# A fitted model's guesses for real and hypothetical materials (not simulated directly)

Au2 Ti3 (Fmmm), neutral gold vacancy (VAu), μ_Au at the Au-rich limit | ML-r2SCAN meta-GGA | E_f: 2.24 eV
Hg5 Ir9 O54 W9 (Pnma), neutral oxygen vacancy (VO), μ_O at the O-rich limit | ML-r2SCAN meta-GGA | E_f: 0.48 eV